Machine-learning estimates, not calculations

crystal	system	theory	result
monoclinic hafnium dioxide	P-on-Hf substitution adjacent to a Lu-on-Hf substitution	ML-DFT-HSE06	E_bind (energy cost of separating the pair) for Fermi level at the host's own trapped hole's level 0.63 eV
low quartz (silicon(IV) oxide)	N interstitial adjacent to a Mg-on-Si substitution	ML-predicted DFT-HSE06	E_bind (energy cost of separating the pair) for EF at the CBM -1.48 eV